# Output of a DFT surrogate for real and hypothetical materials (not first-principles results)

Calculations on aluminum at the magnesium position in As4Ga2MgSi (space group I-42m, no. 121) with ML-hybrid DFT (HSE06) (remark: further charges may be stable) yield a donor level (+1/0) above E_v of 1.59 eV.
With an ML model of a dielectric-dependent hybrid + spin-orbit coupling, we obtain for the Ca0.5Pb0.5Zr0.75Sn0.25O3/BaSnO3 interface (substrate: SrHf0.5Sn0.5O3(001)) (remark: this method failed a lab check) a conduction band step from Ca0.5Pb0.5Zr0.75Sn0.25O3 to BaSnO3 of -2.64 eV.